Machine-learning estimates, not calculations

When a ZrTe5 (021)/Mo (110) junction is calculated with estimated r2SCAN+rVV10, the work of separation W_sep is 2.25 J/m^2.
We ran estimated r2SCAN+rVV10 on Pt (111) bonded to MgTiO3 (0001) (remark: this method failed a lab check: a work of adhesion's change between two substrates) and found that its work of separation W_sep is 1.01 J/m^2.
When a NdZn (100)/YGa2 (0001) junction is calculated with estimated r2SCAN+rVV10, the work of separation W_sep is 2.42 J/m^2.
We ran estimated r2SCAN+rVV10 on a SrNbO3 (010)/TiSi2 (001) (Fddd) junction and found that its work of separation W_sep is 2.53 J/m^2.
When P-3m1 Sc2C(01-11) on Fm-3m Pt(100) is calculated with estimated r2SCAN+rVV10, the work of separation W_sep is 4.64 J/m^2.
When a Ca4P2O (001)/YOF (0001) junction is calculated with estimated r2SCAN+rVV10, the work of separation W_sep is 0.52 J/m^2.
When a Nb2Se (100)/TlI (010) junction is calculated with estimated r2SCAN+rVV10 (remark: this method failed a lab check: work of separation), the work of separation W_sep is 0.72 J/m^2.
We ran estimated r2SCAN+rVV10 on an Ag (110)/Ti2C (110) junction and found that its work of separation W_sep is 3.41 J/m^2.